- Ag₅AlS₄ (#7): ML-r²SCAN optical anisotropy Δn 0.09
- Ba₄Zr₃Ti₃CO₁₄ (#123): ML-r²SCAN optical anisotropy Δn 0.06
- Na2Hg12Sb2Se9S7 (Cc): ML-HSE optical anisotropy Δn 0.12
- GeTaN₃ (#148): ML-HSE optical anisotropy Δn 0.36
- BaAc₂O₄ (#63): ML-HSE optical anisotropy Δn 0.06
- ordered In₀.₅Al₀.₅Se (#122): ML-r2SCAN and r2SCAN+rVV10 optical anisotropy Δn 0.17
- Mg₆Zn₂Si₂Sn₃Se₁₄ (#5): ML-r2SCAN and r2SCAN+rVV10 optical anisotropy Δn 0.14
- Wadsley–Roth Nb₉VO₂₅: ML-r2SCAN+U, of the electrons alone, at long wavelengths optical anisotropy Δn 0.06
- Na₇AgPd₄Te₈ (#63): ML-HSE optical anisotropy Δn 0.75
- Mn₃As₂PO₁₅ (#87): ML-r2SCAN, of the electrons alone, at long wavelengths optical anisotropy Δn 0.22
- AlTeO3(NO3) (Cmce): ML-r2SCAN and r2SCAN+rVV10 optical anisotropy Δn 0.20
- NbFe2Co4BiO12 (R3): ML-HSE optical anisotropy Δn 0.06
- Ba3Ta2CoTe6S3 (C2/c): ML-r2SCAN+U and HSE06 optical anisotropy Δn 0.35
- CaGaB₃O₇ (#147): ML-r²SCAN optical anisotropy Δn 0.08
- KLiPuS₃ (#63): ML-HSEsol, of the electrons alone, at long wavelengths optical anisotropy Δn 0.57
- Pb₃CoTa₂O₉ (#164): ML-r2SCAN+U and HSE06 optical anisotropy Δn 0.02